Machine-learned estimates follow: all values approximate what the named method would give, and none is a calculation or measurement. Some random noise has been added.

Checked the ML-DFT-HSE06 binding energy (positive if they attract) (between neutral defects) for Se on N's site next to interstitial N in beta-Si3N4 (P63/m) and got 3.4 eV.
Method: ML-DFT-HSE06; property: binding energy (positive if they attract) (between neutral defects); structure: a pair made of the C interstitial and a Cr-on-Al substitution in AlAs; value: 2.7 eV.
Checked the ML-DFT-HSE06 complex binding energy (neutral pair from neutral constituents, energy released on pairing) for the (Cl_i–O_i) defect complex in zincblende CdTe (F-43m) and got 0.7 eV.
The binding energy E$_{b}$ for neutral pair from neutral constituents (energy cost of separating the pair) obtained with ML-DFT-HSE06 for the complex formed by a missing Be atom and Mo in an interstitial position in bromellite (beryllia) is 13.1 eV.
